Surrogate-model predictions

Pm-3m SrZrO$_3$(100) on P3$_1$21 BaZnO$_2$(01-12) | ML-r2SCAN+rVV10 | ideal work of separation (W$_{sep}$): 1.71 J m⁻²
I4$_1$md TaAs(101) on I4/mmm MoSi$_2$(001) | ML-r2SCAN+rVV10 | ideal work of separation (W$_{sep}$): 2.82 J m⁻²